Estimated by a model fitted to DFT

Formula	Symmetry	System	Method	Result
cubic In2O3	-	(N_O–Ti_In) defect complex	ML-predicted HSE	binding energy Eb (> 0 is attractive) for (N_O–Ti_In)[0] from N_O[-1] + Ti_In[+1] 0.55 eV
quartz (SiO2)	P3_221	(Ag_Si–Sn_Si) defect complex	ML-HSE	binding energy Eb (> 0 is attractive) for (Ag_Si–Sn_Si)[0] from Ag_Si[0] + Sn_Si[0] 0.48 eV
ZnO	-	complex of a boron atom occupying a zinc lattice site and a boron atom occupying a zinc lattice site	ML-HSE	binding energy Eb (> 0 is attractive) for neutral pair from neutral constituents -0.13 eV
monoclinic ZrO2	P21/c	Ba on Zr's site next to Si on Zr's site	ML-predicted HSE	binding energy Eb (> 0 is attractive) for EF = Ev + Eg/2 1.19 eV
InGaZnO4	P2/m	(I_O–K_i) defect complex, ordered alloy structure	estimated HSE	binding energy Eb (> 0 is attractive) for neutral pair from neutral constituents -0.23 eV
C	Fd-3m	F on C's site next to Si on C's site	estimated HSE	binding energy Eb (> 0 is attractive) for (F_C–Si_C)[0] from F_C[0] + Si_C[0] 2.47 eV
w-AlN	-	(Ca_Al–Sc_Al) defect complex	ML-HSE	binding energy Eb (> 0 is attractive) for neutral pair from neutral constituents 0.01 eV
hexagonal La2O3	-	(Ca_La–Re_La) defect complex	ML-estimated HSE	binding energy Eb (> 0 is attractive) for (Ca_La–Re_La)[+2] from Ca_La[-1] + Re_La[+3] 0.58 eV
4H-SiC	-	(Sb_Si–Sc_Si) defect complex	surrogate HSE	binding energy Eb (> 0 is attractive) for (Sb_Si–Sc_Si)[+1] from Sb_Si[+1] + Sc_Si[0] 0.03 eV
rutile GeO2	-	(Li_Ge–Cl_i) defect complex	ML-HSE	binding energy Eb (> 0 is attractive) for (Li_Ge–Cl_i)[-1] from Li_Ge[-2] + Cl_i[+1] 2.69 eV
anatase TiO2	I41/amd	As on O's site next to Ba on Ti's site	surrogate HSE	binding energy Eb (> 0 is attractive) for n-type limit, EF = Ec -0.28 eV
ZrSiO4	I41/amd	Mg on Si's site next to Sn on Si's site	ML-HSE	binding energy Eb (> 0 is attractive) for (Mg_Si–Sn_Si)[0] from Mg_Si[0] + Sn_Si[0] 0.32 eV
zinc-blende InP	F-43m	O on P's site next to Sb on In's site	surrogate HSE	binding energy Eb (> 0 is attractive) for neutral pair from neutral constituents 1.29 eV
HfSiO4	I41/amd	C on Hf's site next to Zn on Si's site	ML-HSE	binding energy Eb (> 0 is attractive) for (C_Hf–Zn_Si)[-2] from C_Hf[0] + Zn_Si[-2] 1.04 eV
beta-Si3N4	-	(Ag_Si–Al_Si) defect complex	ML-estimated HSE	binding energy Eb (> 0 is attractive) for (Ag_Si–Al_Si)[0] from Ag_Si[0] + Al_Si[0] 0.51 eV
ceria (CeO2)	-	(As_Ce–V_Ce) defect complex	ML-estimated HSE	binding energy Eb (> 0 is attractive) for neutral pair from neutral constituents 2.31 eV
2H-MoS2	-	(Sn_Mo–O_i) defect complex	surrogate HSE	binding energy Eb (> 0 is attractive) for (Sn_Mo–O_i)[0] from Sn_Mo[0] + O_i[0] 0.05 eV
zinc-blende GaP	-	(V_Ga–K_i) defect complex	ML-predicted HSE	binding energy Eb (> 0 is attractive) for (V_Ga–K_i)[-2] from V_Ga[-3] + K_i[+1] 2.01 eV
wurtzite GaN	-	(La_Ga–Li_Ga) defect complex	ML-predicted HSE	binding energy Eb (> 0 is attractive) for (La_Ga–Li_Ga)[-1] from La_Ga[0] + Li_Ga[-1] 0.63 eV
monoclinic Ga2O3	-	(Zr_Ga–Co_i) defect complex	ML-predicted HSE	binding energy Eb (> 0 is attractive) for (Zr_Ga–Co_i)[+2] from Zr_Ga[+1] + Co_i[+1] -0.46 eV
fluorite CaF2	-	(Sc_Ca–V_Ca) defect complex	ML-predicted HSE	binding energy Eb (> 0 is attractive) for (Sc_Ca–V_Ca)[-1] from Sc_Ca[+1] + V_Ca[-2] 0.95 eV
sinoite (Si2N2O)	-	(Na_Si–P_Si) defect complex	estimated HSE	binding energy Eb (> 0 is attractive) for (Na_Si–P_Si)[+1] from Na_Si[0] + P_Si[+1] 1.03 eV
diamond cubic Si	-	(F_Si–C_i) defect complex	ML-estimated HSE	binding energy Eb (> 0 is attractive) for (F_Si–C_i)[0] from F_Si[0] + C_i[0] 3.22 eV
wurtzite BeO	P63mc	interstitial H next to interstitial Li	surrogate HSE	binding energy Eb (> 0 is attractive) for n-type limit, EF = Ec -0.05 eV
corundum (Al2O3)	-	(N_O–Nb_Al) defect complex	ML-predicted HSE	binding energy Eb (> 0 is attractive) for (N_O–Nb_Al)[-2] from N_O[-1] + Nb_Al[-1] -0.34 eV
tetragonal SnO	-	(P_Sn–Be_i) defect complex	estimated HSE	binding energy Eb (> 0 is attractive) for p-type limit, EF = Ev 0.5 eV
tetragonal SrTiO3	-	(F_O–Be_i) defect complex	ML-predicted HSE	binding energy Eb (> 0 is attractive) for neutral pair from neutral constituents -0.16 eV
c-BN	-	(Mn_B–Sc_B) defect complex	surrogate HSE	binding energy Eb (> 0 is attractive) for n-type limit, EF = Ec 0.19 eV
zinc-blende GaAs	-	(Cd_Ga–Li_Ga) defect complex	ML-predicted HSE	binding energy Eb (> 0 is attractive) for (Cd_Ga–Li_Ga)[-3] from Cd_Ga[-1] + Li_Ga[-2] -0.59 eV
m-HfO2	-	(La_Hf–F_i) defect complex	ML-HSE	binding energy Eb (> 0 is attractive) for (La_Hf–F_i)[0] from La_Hf[0] + F_i[0] 1.79 eV
cassiterite (SnO2)	-	(Zn_Sn–Fe_i) defect complex	ML-predicted HSE	binding energy Eb (> 0 is attractive) for neutral pair from neutral constituents 5.15 eV
ZnTe	F-43m	Mg on Zn's site next to Y on Zn's site	ML-estimated HSE	binding energy Eb (> 0 is attractive) for EF = Ev + Eg/2 0.07 eV